Within ML-r2SCAN+rVV10 with HSE06 band edges, Y6WO12(11-20) on a TbPO4(110) substrate (remark: 4f levels left out) is found to have a band offset VBM(Y6WO12) − VBM(TbPO4) of 1.77 eV.

a SrHfO3/CaSnO3 heterostructure, pseudomorphic on KNbO3(001) was studied in an ML model of a dielectric-dependent hybrid + spin-orbit coupling (remark: this method failed a lab check), where its band offset VBM(SrHfO3) − VBM(CaSnO3) equals 0.30 eV.

Within ML-r2SCAN+rVV10, amorphous As44Si13Sb14Te29 (remark: a learned potential made the glass) is found to have a mass density (ρ) of 5.02 g cm⁻³.

C9H8N2O2S (P21) was studied in ML-HSE06, where its estimated band gap E_g equals 3.96 eV.